Calculated results with some random noise added

GaAs [F-43m], migration of interstitial gold, zinc-blende, charge +1 by approximate r2SCAN => energy barrier for diffusion (excluding formation) (in all three dimensions) 0.2 eV
BeO, interstitial Ar atom in charge state 0, wurtzite by approximate r2SCAN => diffusion barrier (in all three dimensions) 1.36 eV
cuprite Cu2O, 0 state of mobile interstitial Pd by approximate r2SCAN => migration barrier (in all three dimensions) 0.67 eV